Task: estimate the ML-PBEsol result for Lu2N27O9Sc20Zr6 in P-6m2, no. 187.
Answer: resistivity ρ at 300 K 52 μΩ-cm

Q: What does ML-r2SCAN with HSE06 band edges give for a ScIn3/GaN(10-10) Schottky junction (remark: this method failed a lab check)?
A: The φBn is 0.58 eV.

Task: estimate the ML-r2SCAN result for V4Ga3Al2 in C2/m.
Answer: plasma energy 2.19 eV

Task: estimate the ML-r2SCAN result for Ga7Sn2As4P in Cm.
Answer: predicted E_gap 0.21 eV

Task: estimate the ML-r2SCAN result for amorphous La72Ga28 oxynitride with 13% N (remark: a learned potential made the glass).
Answer: per-atom formation energy -2.83 eV atom⁻¹

Task: estimate the ML-r2SCAN result for the (100) surface plane of AgKO12Sb2Te2 in C2221, no. 20.
Answer: valence band maximum below the vacuum level 6.14 eV

Q: What does ML-HSE06 give for ordered CuTe0.5S1.5 in Cc, no. 9?
A: The predicted E_gap is 1.60 eV.

Task: estimate the ML-r2SCAN result for the (331) surface plane of PtZn5 in Cmmm, no. 65.
Answer: electron work function 4.37 eV

Task: estimate the ML-r2SCAN result for CsO6VW in Cc, no. 9.
Answer: εs 31.1

Task: estimate the ML-HSE06 result for Ac2BaMgTe5 in I4/mcm, no. 140.
Answer: predicted E_gap 1.36 eV

Q: What does ML-HSE06 give for the (001) surface plane of HfO2 in P42/nmc, no. 137 (from the bulk band edges)?
A: The valence band maximum below the vacuum level is 9.18 eV.

Q: What does ML-r2SCAN, quasi-harmonic to first order give for HgMoO4 in P-1, no. 2?
A: The r²SCAN orientation-averaged coefficient of linear thermal expansion at room temperature is 10.8 ppm/K.